According to ML-r2SCAN, a NbSi$_{2}$ contact to InAlP$_{2}$(001) has an energy per unit interface area of 1.31 J/m2.
According to ML-HSE06, non-crystalline GeSbSe (atomic ratio Ge:Sb:Se = 46:6:48) (remark: a learned potential made the glass) has an estimated band gap excluding tail states of 1.72 eV.
According to ML-r²SCAN+rVV10, non-crystalline Hf$_{22.6}$Al$_{8.3}$Si$_{3.8}$O$_{65.3}$ (remark: a learned potential made the glass) has a modulus of elasticity of 142 GPa.
At the ML-r2SCAN level, cobalt triarsenide (CoAs$_{3}$) [Im$\bar{3}$] shows an ε$_{elec}$ from r2SCAN of 22.0.
At the ML-r²SCAN+rVV10 level, non-crystalline In$_{31.5}$Ga$_{4.2}$W$_{2.7}$O$_{61.6}$ (remark: a learned potential made the glass) shows an E$_{form}$ of -1.85 eV atom⁻¹.
According to ML-r2SCAN, Ti3Pb on amorphous SiO2 (remark: a learned potential made the glass) has a W$_{sep}$ (unrelaxed) of 0.74 J/m2.
At the ML-r²SCAN+rVV10 level, Mo(110) in contact with Ta-terminated TaB$_{2}$(0001) (remark: this method failed a lab check) shows a work of separation W$_{sep}$ of 5.82 J/m2.
According to ML-r²SCAN+rVV10 with HSE06 band edges, the Al$_{2}$O$_{3}$(01$\bar{1}$2) [R$\bar{3}$c]/Ca$_{2}$SnO$_{4}$(010) [Pbam] heterojunction, fit 2 has a valence band discontinuity ΔE$_{v}$ (positive if higher in Al$_{2}$O$_{3}$) of -0.43 eV.
At the ML-r²SCAN+rVV10 level, Al3Sc(111) on PdSi(111) (MnP structure) (remark: this method failed a lab check) shows a work of separation W$_{sep}$ of 2.48 J/m2.
According to ML-r2SCAN, Cd3SbO4(BO3) [Pna21] has a static dielectric constant ε$_{0}$ of 11.8.
At the ML-HSE06 level, Ag$_{6}$CdF$_{8}$ [Fm$\bar{3}$m] shows an estimated E$_{g}$ of 1.90 eV.
At the ML-r2SCAN level, Ba2Sr6ScZn [Fm-3m] shows an elastic shear modulus of 8.8 GPa.
At the ML model of a learned potential level, amorphous As66Sr34 oxide shows a ρ of 4.01 g/cm³.
At the ML-r2SCAN level, the (116) surface of Ba5Cu2O8 [I4/mmm] shows an ionization energy of 3.50 eV.
According to ML-r²SCAN+rVV10, Al(001) in contact with B-terminated AlB$_{2}$(0001) (remark: this method failed a lab check) has a work of separation W$_{sep}$ of 2.56 J/m2.
According to ML-r²SCAN+rVV10, non-crystalline La$_{24.4}$Sr$_{12}$Si$_{5}$O$_{58.6}$ (remark: a learned potential made the glass) has a ρ of 5.42 g/cm³.